Estimated by a model fitted to DFT

Compound, Symmetry, System, Theory, Remark, Result
wurtzite aluminum nitride, "P63mc, #186", Li_Al-Sn_Al pair, ML-HSE06 hybrid DFT, -, "binding energy Eb (neutral defects, isolated defects minus complex) 4.34 eV"
2H-tungsten diselenide, -, Mg_W-S_Se pair, ML-predicted HSE06 hybrid DFT, shallow levels aren't counted, (2-/1-) thermodynamic transition level above the valence band edge 0.73 eV
wurtzite zinc oxide, -, "titanium diffusing interstitially, q=+4", ML-estimated HSE06 hybrid DFT, -, migration barrier 1.5 eV
diamond-cubic germanium, -, As_Ge-Br_Ge pair, estimated HSE06 hybrid DFT, -, "binding energy Eb (neutral defects, isolated defects minus complex) 1.05 eV"
monoclinic hafnium oxide, -, B_Hf-Si_Hf pair, ML-HSE06 hybrid DFT, shallow levels aren't counted, donor ionization energy (0/1+) 4.82 eV
α-quartz silica, -, Ge_Si-P_Si pair, surrogate HSE06 hybrid DFT, shallow levels aren't counted, (1-/1+) thermodynamic transition level above the valence band edge 5.52 eV
3C-silicon carbide, "F-43m, #216", Cl_C-Sb_Si pair, ML-estimated HSE06 hybrid DFT, shallow levels aren't counted, (2+/3+) thermodynamic transition level above the valence band edge 0.67 eV
cubic yttrium oxide, -, Ge_Y-C_i pair, ML-HSE06 hybrid DFT, shallow levels aren't counted, (1+/3+) thermodynamic transition level above the valence band edge 2.59 eV
A-type lanthanum oxide, -, Nb_La-Sc_La pair, estimated HSE06 hybrid DFT, -, "binding energy Eb ((Nb_La–Sc_La)⁰ from Nb_La⁰ + Sc_La⁰, isolated defects minus complex) 0.21 eV"
theta-alumina, "C2/m, #12", C_O-N_O pair, surrogate HSE06 hybrid DFT, -, "binding energy Eb ((C_O–N_O)⁰ from C_O⁰ + N_O⁰, isolated defects minus complex) 1.83 eV"
monoclinic zirconia, -, "vacancy-assisted diffusion of substitutional carbon on oxygen sites, q=+2", estimated r2SCAN meta-GGA, -, migration barrier 2.26 eV
C, Fd-3m, vacancy of C next to interstitial Mn, estimated HSE06 hybrid DFT, -, "binding energy Eb ((v_C–Mn_i)²⁺ from v_C⁰ + Mn_i²⁺, isolated defects minus complex) 5.93 eV"